Surrogate-model predictions

compound & space group & case & theory & result \\
\hline
Al2O3 & C2/m & mobile interstitial S [+2], θ-phase & surrogate r2SCAN & energy barrier for diffusion (excluding formation) 0.73 eV \\
ZrO2 & - & -3 state of Ta on the Zr site paired with a Zr vacancy, tetragonal & estimated r2SCAN & migration barrier 3.6 eV \\